Estimated by a model fitted to DFT

Calculations on the first-neighbour pair formed by the O_i defect and substitutional Ni on the Hf site in HfO2 (space group Pca21) with surrogate HSE06 yield a stabilization energy of the pair in Ni_Hf(-3) + O_i(-2) → Ni_Hf–O_i(-5) of -0.11 eV.
With ML-HSE06, we obtain for substitutional sodium on the aluminum sublattice next to a copper atom at an interstitial site in α-Al2O3 a binding energy (positive if they attract) (Na_Al(0) + Cu_i(+2) → Na_Al–Cu_i(+2)) of 1.67 eV.
With surrogate HSE06, we obtain for the nearest-neighbour pair of one Mg atom in place of a host Ga atom and substitutional Ta on the Ga site in wurtzite GaN (space group P63mc) (remark: shallow levels aren't counted) an energy of the +1/0 transition above the valence band top of 2.95 eV.
With ML-estimated HSE06, we obtain for Au on Si's site next to Be on Si's site in 4H-SiC (remark: shallow levels aren't counted) a +1/0 level below the conduction band minimum of 3.09 eV.
Calculations on Ca substituting for Si paired with a N_i interstitial in α-quartz SiO2 with ML-HSE06 yield a pair binding energy (Ca_Si(0) + N_i(+1) → Ca_Si–N_i(+1)) of 3 eV.
With estimated HSE06, we obtain for a single Cu interstitial paired with an empty Zr lattice site at nearest-neighbour distance in monoclinic ZrO2 (space group P21/c) a binding energy of the complex formed via v_Zr(-1) + Cu_i(+2) → v_Zr–Cu_i(+1) of 2.57 eV.
With estimated HSE06, we obtain for an extra Fe atom between lattice sites next to H at an interstitial site in c-Si a binding energy (positive if they attract) (Fe_i(0) + H_i(+1) → Fe_i–H_i(+1)) of 0.71 eV.